Formula; Space group; Method; Result
PtPd2Zn2; #189; ML-r²SCAN; B/G 3.41
AlZn8Pt6; #148; ML-r²SCAN; CIELAB lightness 79.6
PtBiNi2; #57; ML-r²SCAN; imaginary part of the interband dielectric function at 1.25 eV 38.3
NiSc2SrBa; #123; ML-r²SCAN; 450 nm reflectance 51.3 %